In2SbP (P-4m2, no. 115), potassium interstitial by an ML model of the study of a defect (r2SCAN+rVV10, against HSE06's band edges) (remark: further charges may be stable) -> E_f(defect) at E_F = (E_V + E_C)/2 for the most favorable chemical potentials 1.4 eV
DyBi2O4At (P4/mmm, no. 123), oxygen antisite on the astatine site, in the growth that favours it most by ML-r2SCAN with HSE06 band edges (remark: further charges may be stable) -> defect formation energy at mid-gap 1.2 eV
Cd4BeSe5 (I-4, no. 82), scandium on the beryllium site, in the growth that favours it most by ML-r2SCAN+rVV10 with HSE06 band edges (remark: further charges may be stable) -> defect formation energy at mid-gap 0.2 eV
CdSe (P63mc), P on Se's site by an ML model of the study of a defect (r2SCAN, against HSE06's band edges) (remark: further charges may be stable) -> E_f(defect) at E_F = (E_V + E_C)/2 for the most favorable chemical potentials 0.9 eV
Zn3BeSe4 (P-43m, no. 215), zinc antisite on the selenium site, in the growth that favours it most by ML-r2SCAN with HSE06 band edges (remark: further charges may be stable) -> defect formation energy at mid-gap 2.9 eV
HgCd2Te3 (Cc, no. 9), lithium on the cadmium site, in the growth that favours it most by ML-r2SCAN+rVV10 with HSE06 band edges (remark: further charges may be stable) -> defect formation energy at mid-gap 0.3 eV
Sc2S3 (Fddd), P on S's site, in the growth that favours it most by ML-r2SCAN+rVV10 with HSE06 band edges (remark: further charges may be stable) -> defect formation energy at mid-gap 1.5 eV
MgGa2SnAs4 (I-42m, no. 121), magnesium vacancy, in the growth that favours it most by ML-r2SCAN+rVV10 with HSE06 band edges (remark: further charges may be stable) -> defect formation energy at mid-gap 1.8 eV
columbite-type zinc metavanadate, fluorine on the oxygen site, in the growth that favours it most by ML-r2SCAN with HSE06 band edges (remark: further charges may be stable) -> defect formation energy at mid-gap -0.5 eV
Cu8Ge3Pb3Au2Se20 (P3121, no. 152), aluminum on the germanium site, in the growth that favours it most by ML-r2SCAN+rVV10 with HSE06 band edges (remark: further charges may be stable) -> defect formation energy at mid-gap 0.2 eV
Ba2ZrO4 (I4/mmm, no. 139), potassium on the barium site, in the growth that favours it most by ML-r2SCAN with HSE06 band edges (remark: further charges may be stable) -> defect formation energy at mid-gap -0.4 eV
Ga2SeS (P321, no. 150), nitrogen on the sulfur site by an ML model of the study of a defect (r2SCAN+rVV10, against HSE06's band edges) (remark: further charges may be stable) -> E_f(defect) at E_F = (E_V + E_C)/2 for the most favorable chemical potentials 1.6 eV
Hf3ZrS8 (R-3m, no. 166), fluorine on the sulfur site, in the growth that favours it most by ML-r2SCAN+rVV10 with HSE06 band edges (remark: further charges may be stable) -> defect formation energy at mid-gap 0.3 eV
Ba2SrWO6 (R-3), N on O's site, in the growth that favours it most by ML-r2SCAN with HSE06 band edges (remark: further charges may be stable) -> defect formation energy at mid-gap 1.7 eV
MgMo2O7 (P1), Mg vacancy, in the growth that favours it most by ML-r2SCAN with HSE06 band edges (remark: further charges may be stable) -> defect formation energy at mid-gap 2.8 eV
Ba2LaBiO6 (C2/m, no. 12), zirconium on the lanthanum site, in the growth that favours it most by ML-r2SCAN with HSE06 band edges (remark: further charges may be stable) -> defect formation energy at mid-gap 0.1 eV